According to ML-r2SCAN+rVV10 with HSE06 band edges, NiTiO3 (0001) on YVO4 (110) has a valence band offset of NiTiO3 with respect to YVO4 of 2.0 eV.
At the ML-r2SCAN+rVV10 level, a-As30Ge13Se41S16 (remark: a learned potential made the glass) shows a ΔE_form of -0.1 eV/atom.
At the ML-r²SCAN level, Zr5O2Cl [C2/c] shows an estimated band gap of 0.0 eV.
At the ML-r2SCAN+U level, the (021) surface of Li3Ni2F7 [Cmc21] (from the bulk band edges) shows an ionisation energy of 7.5 eV.
At the ML-r²SCAN level, Ho3RbC [C2/m] shows a Drude plasma frequency of 1.6 eV.
According to ML-DD-RSH-CAM, Ba on Rb's site in RbTaO3 [C2/m] (remark: further charges may be stable) has an E(+/0) - E_VBM of 6.0 eV.
At the ML-r²SCAN level, a NbO contact on InAs (110) shows an interfacial energy of -0.2 J m-2.
According to ML-r2SCAN+rVV10, antimony pentaselenide (Sb2Se5) [C2/m] (remark: without LO-TO splitting) has a highest phonon wavenumber at q = 0 (without LO–TO splitting) of 259 cm⁻¹.
According to ML-r²SCAN, a Pt7Cu contact on GaN (10-10) has an interfacial energy of 1.3 J m-2.
According to ML-r2SCAN+rVV10 with HSE06 band edges, the S vacancy (V_S) in LaBS3 [P21/m] (remark: further charges may be stable) has an E(+/0) - E_VBM of 1.9 eV.
At the ML-r²SCAN level, the (111) surface of V7Nb9O32 [Fmm2] shows a γ_surf of 1.1 J m-2.
According to ML-r²SCAN, a-HfO2 covered by Ta3Co (remark: a learned potential made the glass; this method failed a lab check) has an EWF of 3.8 eV.
At the ML-r²SCAN level, amorphous Se60Al40 oxynitride with 11% N (remark: a learned potential made the glass) shows an estimated electronic band gap taking tail states into account of 2.9 eV.
According to ML-DD-r2SCANH with spin-orbit coupling, La2SiO5 [P21/c] has an estimated band gap of 7.6 eV.
At the ML-r2SCAN, quasi-harmonic to first order level, In2WO6 [P2/c] shows a direction-averaged linear expansion coefficient α_L(300 K) computed with the r2SCAN functional of 5 ppm/K.
According to ML-r2SCAN+rVV10 with HSE06 band edges, P-4m2 Ga2AsP(112) [zincblende (110)] on P63/mmc BN(0001) has a valence band offset of Ga2AsP with respect to BN of 1.4 eV.